Estimates for ideal, clean interfaces

{"compound": "film of beryllium telluride (110) on AlInP2(112) [zincblende (110)]", "method": "ML-r²SCAN+rVV10", "work of separation [J/m²]": 1.58}
{"compound": "film of iridium monosilicide (101) on indium(110)", "method": "ML-r²SCAN+rVV10", "work of separation [J/m²]": 2.04}
{"compound": "film of CoSn(0001) on NaScO2(0001)", "method": "ML-r²SCAN+rVV10", "remark": "this method failed a lab check: work of separation", "work of separation [J/m²]": 0.69}
{"compound": "P42/mnm CoGa3(111) on P-31c Ti3O(0001)", "method": "ML-r²SCAN+rVV10", "work of separation [J/m²]": 3.79}
{"compound": "film of Mo3B2(201) on SrGa4(101)", "method": "ML-r²SCAN+rVV10", "work of separation [J/m²]": 2.84}
{"compound": "film of Zr9S2(001) on silver hexafluoroantimonate (100)", "method": "ML-r²SCAN+rVV10", "remark": "this method failed a lab check: work of separation", "work of separation [J/m²]": 4.36}
{"compound": "P4/mmm TiAl(110) on Pm-3m SrMnO3(110)", "method": "ML-r²SCAN+rVV10", "remark": "this method failed a lab check: work of separation", "work of separation [J/m²]": 3}
{"compound": "film of Pd7Se2(10-1) on lead telluride (100)", "method": "ML-r²SCAN+rVV10", "remark": "this method failed a lab check: work of separation", "work of separation [J/m²]": 1.35}